Task: estimate the ML-r2SCAN+rVV10 result for BSe in P-3m1, no. 164.
Answer: energy of formation -0.2 eV per atom

Q: What does ML-HSE06 + spin-orbit coupling give for In0.8125Al0.125Ga0.0625As/In0.5Al0.5As0.8125Sb0.1875 on InAs(001) (remark: this method failed a lab check)?
A: The hole barrier from the first layer into the second is 0.0 eV.

Q: What does ML-r2SCAN+rVV10 give for a neutral missing Te atom in SrGdAgTe3 (strontium gadolinium silver telluride) in Cmcm, no. 63 (Te-rich growth conditions)?
A: The defect formation energy is 2.6 eV.

Q: What does ML-r2SCAN give for BaPrScZrO6 in P21, no. 4?
A: The static permittivity is 32.

Task: estimate the ML-r2SCAN result for ordered CuAlSe0.5S1.5 in C2, no. 5.
Answer: hole mass 1.2 m_e

Task: estimate the ML-r2SCAN result for a-In34.1Zn3.2Nb2.4O60.3 (remark: a learned potential made the glass).
Answer: static dielectric constant 17

Task: estimate the ML-r2SCAN result for amorphous SiO2/HfO2 with an oxide layer of 50% Pr and 50% Ti (remark: a learned potential made the glass; this method failed a lab check; the HfO2 is largely crystalline).
Answer: threshold shift -0.33 V

Task: estimate the ML-r2SCAN result for LiCu2SbSe4 in I-42m, no. 121 (at a temperature of 300 K).
Answer: isotopically pure lattice thermal conductivity 4 W/(m K)

Task: estimate the ML-r2SCAN result for a-ZrO2 with a Mg3Cd metal gate (remark: a learned potential made the glass; this method failed a lab check).
Answer: effective work function 3.5 eV

Q: What does ML-r2SCAN give for amorphous SiO2/HfO2 with an oxide layer of 75% Mo and 25% Ba (remark: a learned potential made the glass; this method failed a lab check; the HfO2 is largely crystalline)?
A: The threshold shift is -0.67 V.

Task: estimate the ML-r2SCAN+rVV10 result for Pt2BiSe in P-6m2.
Answer: bulk modulus 134 GPa

Task: estimate the ML-HSE06 result for Ca on Hg's site in HgCd2S3 in Cc (remark: further charges may be stable).
Answer: transition level above valence band (+1/0) 0.0 eV